Crystal & Space group & System & Method & Result \\
\hline
Mg2Ni3O8 & C2/m & at 300 K & ML-r2SCAN+U & isotopically pure lattice thermal conductivity 27 W/(m K) \\
Sr$_{2}$C & Pnma, #62 & - & ML-r2SCAN & mean lattice thermal conductivity with one isotope of each element at 300 K by the Boltzmann equation in r2SCAN 2.3 W/(m K) \\
Sn$_{2}$Ni$_{2}$TaY & Pmn2$_{1}$, #31 & temperature: 300 & ML-r2SCAN & mean lattice thermal conductivity with one isotope of each element at 300 K by the Boltzmann equation in r2SCAN 8 W/(m K) \\
CrMn$_{7}$Ca$_{4}$O$_{16}$ & P2$_{1}$/c, #14 & temperature: 300 K & ML-r2SCAN+U & isotopically pure lattice thermal conductivity 6 W/(m K) \\
BiGa2Se4 & Cc & - & ML-r2SCAN+rVV10 & mean lattice thermal conductivity with one isotope of each element at 300 K by the Boltzmann equation in r2SCAN 1.1 W/(m K) \\
GeGa$_{7}$Se$_{11}$ & P1, #1 & temperature: 300 & ML-r2SCAN+rVV10 & mean lattice thermal conductivity with one isotope of each element at 300 K by the Boltzmann equation in r2SCAN 2.2 W/(m K) \\
Sc$_{3}$YRbCs$_{3}$Se$_{8}$ & P2$_{1}$, #4 & - & ML-r2SCAN & mean lattice thermal conductivity with one isotope of each element at 300 K by the Boltzmann equation in r2SCAN 0.8 W/(m K) \\
Ga$_{4}$Sc$_{2}$O$_{9}$ & P-3c1, #165 & temperature: 300 & ML-r2SCAN & mean lattice thermal conductivity with one isotope of each element at 300 K by the Boltzmann equation in r2SCAN 7 W/(m K) \\
Al$_{2}$MnSe$_{3}$S & Fmm2, #42 & temperature: 300 K & ML-r2SCAN & isotopically pure lattice thermal conductivity 7 W/(m K) \\
Y$_{3}$O$_{4}$Br & P4/mmm, #123 & temperature: 300 K & ML-r2SCAN & isotopically pure lattice thermal conductivity 6 W/(m K) \\
SnPbGe$_{2}$Te$_{4}$ & R3m, #160 & temperature: 300 & ML-r2SCAN+rVV10 & mean lattice thermal conductivity with one isotope of each element at 300 K by the Boltzmann equation in r2SCAN 1.0 W/(m K) \\
NaSbSe$_{2}$ & R-3m, #166 & temperature: 300 K & ML-r2SCAN & isotopically pure lattice thermal conductivity 1.3 W/(m K) \\
W$_{2}$VNaTe$_{6}$ & P6$_{3}$/mcm, #193 & temperature: 300 & ML-r2SCAN+rVV10 & mean lattice thermal conductivity with one isotope of each element at 300 K by the Boltzmann equation in r2SCAN 3 W/(m K) \\
Tm2Ge2O7 & Fd-3m & at 300 K & ML-r2SCAN+rVV10 & isotopically pure lattice thermal conductivity 6 W/(m K) \\
Cu3HfTe3I & R3m & temperature: 300 & ML-r2SCAN+rVV10 & mean lattice thermal conductivity with one isotope of each element at 300 K by the Boltzmann equation in r2SCAN 1.8 W/(m K) \\
Co2TcO4(OH)3 & P21/m & at 300 K & ML-r2SCAN+U & isotopically pure lattice thermal conductivity 4 W/(m K) \\
double perovskite MoCaSr$_{2}$O$_{6}$ & - & - & ML-r2SCAN & mean lattice thermal conductivity with one isotope of each element at 300 K by the Boltzmann equation in r2SCAN 2.5 W/(m K) \\
Cd$_{4}$SiSe$_{6}$ & Cc, #9 & - & ML-r2SCAN+rVV10 & mean lattice thermal conductivity with one isotope of each element at 300 K by the Boltzmann equation in r2SCAN 1.0 W/(m K) \\
SnTi$_{3}$Ba$_{4}$Si$_{4}$O$_{20}$ & Cm, #8 & - & ML-r2SCAN & mean lattice thermal conductivity with one isotope of each element at 300 K by the Boltzmann equation in r2SCAN 2.5 W/(m K) \\
FeCoF$_{5}$ & P-1, #2 & temperature: 300 K & ML-r2SCAN+U & isotopically pure lattice thermal conductivity 3.2 W/(m K) \\
CsNaLu2S4 & P-4m2 & at 300 K & ML-r2SCAN & isotopically pure lattice thermal conductivity 4 W/(m K) \\
B$_{2}$S$_{3}$ & Cc, #9 & temperature: 300 & ML-r2SCAN & mean lattice thermal conductivity with one isotope of each element at 300 K by the Boltzmann equation in r2SCAN 37 W/(m K) \\
Ba$_{6}$Rb$_{2}$Sb$_{5}$HO & P1, #1 & - & ML-r2SCAN & mean lattice thermal conductivity with one isotope of each element at 300 K by the Boltzmann equation in r2SCAN 0.7 W/(m K) \\
WCuK$_{2}$Se$_{2}$S$_{2}$ & P-1, #2 & temperature: 300 & ML-r2SCAN & mean lattice thermal conductivity with one isotope of each element at 300 K by the Boltzmann equation in r2SCAN 0.7 W/(m K) \\